Machine-learning estimates, not calculations

polar orthorhombic HfO2 (Pca21), Li-on-Hf substitution with a single Hf vacancy as its nearest neighbour by ML-estimated HSE06 → stabilization energy of the pair in Li_Hf(-1) + v_Hf(-1) → Li_Hf–v_Hf(-2) 1.41 eV
4H-SiC, Cr interstitial beside a Si vacancy by ML-predicted HSE06 → reaction energy gain for v_Si(-2) + Cr_i(0) → v_Si–Cr_i(-2) 4.86 eV
alpha-Al2O3, nearest-neighbour configuration of the C_i defect and Zr substituting for Al by estimated HSE06 → binding energy of the 0 complex 1.78 eV